Surrogate-model predictions

Compound & Method & Remark & Work of separation [J/m²] \\
\hline
PdCoO$_2$(01-12)/CaMg$_2$Bi$_2$(0001) & ML-estimated r²SCAN+rVV10 & this method failed a lab check: work of separation & 1.4 \\